Estimated by a model fitted to DFT

formula & theory & remark & work of separation [J m-2] \\
\hline
TiB2(0001) deposited on orthorhombic BiVO4(010) & ML-estimated r2SCAN+rVV10 & this method failed a lab check: work of separation & 3.83 \\
PdHg(110) deposited on Ru5Si3(010) & ML-estimated r2SCAN+rVV10 & - & 2.68 \\
ThNi2(10-11) deposited on Er(10-11) & ML-estimated r2SCAN+rVV10 & - & 2.81 \\
Ti3Al(10-10) deposited on KAuO2(010) & ML-estimated r2SCAN+rVV10 & this method failed a lab check: work of separation & 0.45 \\
Cs2S(100) deposited on MgS(100) & ML-estimated r2SCAN+rVV10 & - & 0.26 \\
cubic HfO2(110) deposited on MgWO4(010) & ML-estimated r2SCAN+rVV10 & - & 1.17 \\
YSi(111) deposited on Fe(100) & ML-estimated r2SCAN+rVV10 & - & 3.74 \\
IrO2(100) deposited on Pd(111) & ML-estimated r2SCAN+rVV10 & - & 2.28 \\
P4/mbm V3B2(110) on Pm-3m HoRh(110) & ML-estimated r2SCAN+rVV10 & - & 4.04 \\
TiSi2(001) (C54 structure)/Cu3Au(111) interface & ML-estimated r2SCAN+rVV10 & this method has passed no lab check, and failed one on pairs that react & 3.07 \\
AgGaTe2(101) deposited on tetragonal HfO2(101) & ML-estimated r2SCAN+rVV10 & - & 0.46 \\
ScSi(001) deposited on V(110) & ML-estimated r2SCAN+rVV10 & - & 3.51 \\
Pm-3m YZn(100) on Fm-3m Cu(111) & ML-estimated r2SCAN+rVV10 & - & 2.98 \\
hexagonal NbN(10-12) deposited on NbB(111) & ML-estimated r2SCAN+rVV10 & - & 4.16 \\
P6/mmm HfB2(10-11) on F-43m ScNiBi(110) & ML-estimated r2SCAN+rVV10 & this method failed a lab check: work of separation & 2.55 \\
Pnma Pt3Ge2(101) on Im-3m V(110) & ML-estimated r2SCAN+rVV10 & - & 4.3 \\
SiC(110) (zinc blende structure)/Au(001) interface & ML-estimated r2SCAN+rVV10 & this method failed its lab check & 2.39 \\
GaS(0001) deposited on InS(101) & ML-estimated r2SCAN+rVV10 & - & 0.33 \\
rhombohedral InSe(0001) deposited on Ba2HfS4(110) & ML-estimated r2SCAN+rVV10 & - & 0.19 \\
Sb2Se3(100) deposited on Li2Te(110) & ML-estimated r2SCAN+rVV10 & - & 0.25 \\
MgTe2(100) deposited on rhombohedral GeTe(11-20) & ML-estimated r2SCAN+rVV10 & - & 0.33 \\
MnAs(10-10) deposited on PaAs(100) & ML-estimated r2SCAN+rVV10 & - & 1.49 \\
ZrSi2(010) deposited on LuPd(110) & ML-estimated r2SCAN+rVV10 & - & 3.16 \\
YSb(100) deposited on ScAlN2(010) [wurtzite (10-10)] & ML-estimated r2SCAN+rVV10 & this method failed a lab check: work of separation & 1.17 \\